Estimated by a model fitted to DFT

m-HfO2, (H_i–Te_O) defect complex by estimated HSE06 hybrid DFT → E_b (> 0 is attractive) for (Te_O–H_i)⁺⁷ formed from Te_O⁺⁶ + H_i⁺¹ -0.95 eV